crystal & symmetry & system & method & remark & result \\
\hline
monoclinic Hg$_2$GeF$_8$ & No. 12 & for T = 300 K & ML-r²SCAN & - & lattice thermal conductivity κ$_{pure}$ of isotopically pure material 1.44 W m-1 K-1 \\
triclinic Ba$_3$Ti$_3$GaPSe$_3$S$_{10}$ & No. 2 & - & ML-r²SCAN and r²SCAN+rVV10 & - & static relative permittivity 12.9 \\
alpha-Cr & - & dilute Ti solute & ML-r²SCAN & - & ΔH$_{sol}$ (elemental solute reference) 0.39 eV \\
Ir23Ge3O3 & R3m & - & ML-r²SCAN & - & α$_V$/3 at room temperature 6.9 ppm/K \\
orthorhombic BaB$_2$Se$_6$(001) on tetragonal SnO$_2$(110) & - & - & ML-r²SCAN+rVV10 with HSE06 band edges & - & ΔE$_v$ (BaB$_2$Se$_6$ relative to SnO$_2$) 2.58 eV \\
orthorhombic Sb$_2$S$_3$(100) on orthorhombic LaInO$_3$(110) & - & - & ML-r²SCAN+rVV10 with HSE06 band edges & - & ΔE$_v$ (Sb$_2$S$_3$ relative to LaInO$_3$) 1.61 eV \\
crystalline CuNi gate on amorphous SiO$_2$ & - & - & ML-r²SCAN & a learned potential made the glass; this method failed a lab check & effective metal work function 4.65 eV \\
amorphous Ge41Sb26S33 & - & - & an ML model of a learned potential & - & density ρ 4.49 g/cc \\
monoclinic Rb$_2$Y$_2$HfS$_6$ & No. 12 & - & ML-r²SCAN+rVV10 & - & effective mass of holes 0.86 m0 \\
BeGaAl2GeN5 & C2221 & - & ML-r²SCAN & - & electronic dielectric constant 4.77 \\
orthorhombic BiB$_2$O$_4$I & No. 61 & - & ML-r²SCAN & - & static relative permittivity 12.6 \\
amorphous Sn43In24Al18Ga15 oxide & - & - & ML-r²SCAN+rVV10 & a learned potential made the glass & density ρ 6.03 g/cc \\
(Nd,V)O$_x$-inserted amorphous SiO$_2$/HfO$_2$ (inserted cations: 75% Nd, 25% V) & - & - & ML-r²SCAN & a learned potential made the glass; this method failed a lab check; the HfO2 is largely crystalline & shift in threshold voltage -0.436 V \\
PbSm2Se4 & I-42d & - & ML-r²SCAN+rVV10 & 4f levels left out & predicted VBM–CBM gap 2.06 eV \\
amorphous Al63Hf28Si9 oxynitride with 50% N & - & - & ML-r²SCAN with HSE06's shift & a learned potential made the glass; this method failed a lab check & predicted optical band gap (Tauc) 4.01 eV \\
scheelite-type ZrGeO$_4$(001) on cubic InP(111)B & - & - & ML-r²SCAN+rVV10 with HSE06 band edges & - & ΔE$_v$ (ZrGeO$_4$ relative to InP) -3.77 eV \\
monoclinic Sr$_4$Ag$_4$SeS$_3$F$_4$ & No. 14 & V$_{Se}$ center & ML-HSE06 & further charges may be stable & donor level (0/1+) above E$_v$ 0.75 eV \\
Zr(0001) coating on BP(110) & - & - & ML-r²SCAN+rVV10 & this method failed a lab check & ideal work of separation 3.61 J/m² \\
rhombohedral Ti$_{12}$Mn$_{10}$CuPt & No. 160 & - & ML-r²SCAN & - & plasma energy ħω_p 2.46 eV \\
Bi(0001) coating on AlN(10$\bar{1}$0) & - & - & ML-r²SCAN+rVV10 with HSE06 band edges & - & n-type SBH 3.20 eV \\
orthorhombic Eu$_2$Si$_2$H$_4$I$_7$Cl & No. 44 & - & ML-r²SCAN & - & electron effective mass 0.66 m0 \\
triclinic Li$_2$In$_4$SiSe$_2$S$_3$ & No. 2 & - & ML-r²SCAN+rVV10 & - & formation energy per atom -0.76 eV/atom \\
amorphous SiO2/HfO2 with an oxide layer of 75% Sc and 25% Nb & - & - & ML-r²SCAN & a learned potential made the glass; this method failed a lab check; the HfO2 is largely crystalline & shift in threshold voltage -0.095 V \\
monoclinic GdYO$_2$(O$_2$) & No. 8 & - & ML-r²SCAN & - & elastic shear modulus 63 GPa \\